{"compound": "TcAl₂Mg", "space_group": "P4/nmm, No. 129", "method": "ML-DFT-r2SCAN", "shear modulus [GPa]": 65}
{"compound": "C(0001) (P6₃/mmc) on top of BeTe(110) (F4̄3m)", "method": "ML-r2SCAN+rVV10 with HSE06 band edges", "remark": "this method failed a lab check", "electron barrier [eV]": 1.29}
{"compound": "C12H11SeN2O2Cr", "space_group": "P-1", "method": "ML-r2SCAN+rVV10", "mean electron mass [electron masses]": 8.9}
{"compound": "LaAlO₃(011̄2) (R3̄c)/NdSF(001) (P4/nmm) heterostructure, coincidence cell 2", "method": "ML-r2SCAN+rVV10 with HSE06 band edges", "remark": "4f levels left out", "valence offset (film less substrate) [eV]": -0.26}
{"compound": "Rb₂CoSiO₄", "space_group": "Pca2₁, No. 29", "method": "ML-r2SCAN+U", "energy of formation [eV per atom]": -2.27}
{"compound": "TcTiSnO6", "space_group": "P42nm", "method": "ML-DFT-HSE06", "electronic permittivity": 5.55}
{"compound": "NiPdF6", "space_group": "R-3", "system": "F vacancy", "method": "ML-r2SCAN with HSE06 band edges", "remark": "further charges may be stable", "transition level above valence band (+1/0) [eV]": 1.24}
{"compound": "Ac₄La₂GeTe₅", "space_group": "I4/mmm, No. 139", "method": "ML-DFT-r2SCAN", "shear modulus [GPa]": 26.5}
{"compound": "Y₃Mg₃Ge₂", "space_group": "P6₃mc, No. 186", "method": "ML-DFT-r2SCAN", "plasma frequency [eV]": 2.09}
{"compound": "MnTa₂S₆", "space_group": "C2/m, No. 12", "method": "ML-r2SCAN+rVV10", "bulk modulus [GPa]": 42.9}
{"compound": "In₀.₁₈₇₅Al₀.₁₂₅Ga₀.₆₈₇₅As/AlAsSb (Sb fraction 0.0625) heterojunction (substrate: In₀.₃₁₂₅Al₀.₆₈₇₅As(001))", "method": "ML-HSE06 + SOC", "remark": "this method failed a lab check", "electron barrier from the first layer into the second [eV]": 0.33}
{"compound": "Td-WTe₂/monolayer Bi₂Se₃ contact", "method": "ML-r2SCAN+rVV10", "unrelaxed work of separation [J/m²]": 0.25}
{"compound": "amorphous Ni₇Al₃", "method": "ML-DFT-r2SCAN", "remark": "a learned potential made the glass", "formation energy [eV/atom]": -0.32}
{"compound": "Zn(0001)/monolayer SnSe contact", "method": "ML-r2SCAN+rVV10 with HSE06 band edges", "remark": "this method failed a lab check", "electron barrier [eV]": 0.70}
{"compound": "β-(In₀.₂₅Ga₀.₇₅)₂O₃/β-(Al₀.₂₅Ga₀.₇₅)₂O₃ heterojunction (substrate: β-Al₀.₂₅Ga₁.₇₅O₃(2̄01))", "method": "an ML model of a dielectric-dependent hybrid + SOC", "remark": "this method failed a lab check", "electron barrier from the first layer into the second [eV]": 0.57}
{"compound": "NiAl/CdZnTe₂(001)", "method": "ML-DFT-r2SCAN", "interface energy [J/m²]": 1.31}
{"compound": "MgPt₆As₄", "space_group": "P6̄m2, No. 187", "method": "ML-DFT-r2SCAN", "energy of formation [eV per atom]": -0.31}
{"compound": "Ba₃Zn₁₇O₂₀", "space_group": "Pmm2, No. 25", "system": "temperature: 300", "method": "ML-DFT-r2SCAN", "mean lattice thermal conductivity with one isotope of each element at 300 K by the Boltzmann equation in r2SCAN [W/(m K)]": 3.02}
{"compound": "Cs4Ni2As3PS12", "space_group": "P21/c", "method": "ML-r2SCAN+rVV10", "estimated band gap [eV]": 1.43}
{"compound": "AlSb/Hg0.3125Mg0.6875S0.5Te0.5 on GaAs0.375Sb0.625(001)", "method": "ML-HSE06 + SOC", "remark": "this method failed a lab check", "electron barrier from the first layer into the second [eV]": -0.64}
{"compound": "Mg2ScSbO6", "space_group": "R3", "method": "ML-r2SCAN+U", "hole mass [m_e]": 4.7}
{"compound": "Nb₂CS₂/monolayer ZrNCl contact", "method": "ML-r2SCAN+rVV10 with HSE06 band edges", "remark": "this method failed a lab check", "electron barrier [eV]": 1.11}
{"compound": "Li₃GeSiS₃ (112̄0) surface", "space_group": "R3m, No. 160", "system": "from the bulk band edges", "method": "ML-DFT-HSE06", "ionization potential [eV]": 4.97}
{"compound": "Ba₆SrRhO₁₀", "space_group": "P2₁/m, No. 11", "method": "ML-DFT-HSE06", "electronic permittivity": 4.80}